Machine-learning estimates, not calculations

formula & functional & remark & work per unit area to separate the interface into two free surfaces [J/m^2] \\
\hline
P6/mmm TiB$_2$ (0001) deposited on R$\bar{3}$m B$_6$As (01$\bar{1}$2) & estimated r²SCAN+rVV10 & this method failed a lab check: work of separation & 5.24 \\
P6$_3$/mmc Er (0001) deposited on Cmcm CaAg (111) & estimated r²SCAN+rVV10 & - & 1.79 \\